crystal & symmetry & functional & G-modulus [GPa] \\
\hline
Li3TbTe3 & R-3, rhombohedral & ML-r²SCAN & 18 \\
Ga2Si2O7 & Pca21, orthorhombic & ML-r2SCAN+rVV10 & 52 \\
LiVS2 & P31m & ML-r²SCAN & 41 \\
CaHf2TiRh4 & I4/mmm & ML-r²SCAN & 45 \\
EuTi2Re3Bi4O13 & Cmmm, orthorhombic & ML-r²SCAN & 66 \\
Ta5Ti2Al2InN14 & P1, triclinic & ML-r²SCAN & 108 \\
NaZr5Te5Se5 & P2/c, monoclinic & ML-r2SCAN+rVV10 & 17 \\
Sr6Zn2Sn & Immm & ML-r²SCAN & 13 \\
La3Sc2Mg4 & P-3m1, trigonal & ML-r²SCAN & 20 \\
TbTeAl & P2/m & ML-r²SCAN & 34 \\
Ba4Ti4S9O32 & Immm & ML-r2SCAN+U & 31 \\
NbOF3 & Aem2, orthorhombic & ML-r2SCAN+rVV10 & 39 \\
HfTaInN & P-3m1, trigonal & ML-r²SCAN & 99 \\
Y8MoNi8Bi7 & F-43m, cubic & ML-r²SCAN & 49 \\
Cs3BaIn5B6P4N2 & P-6m2 & ML-r2SCAN+rVV10 & 26 \\
Sr6Sc2Te3O18 & Immm & ML-r²SCAN & 83 \\